ML estimates for known or invented materials

ScSi on Cd2SeTe(001)
functional: ML-DFT-r2SCAN
interface energy: -0.54 J/m²

GaN(0001) with a RhSi overlayer
functional: ML-DFT-r2SCAN
interface energy: 1.56 J/m²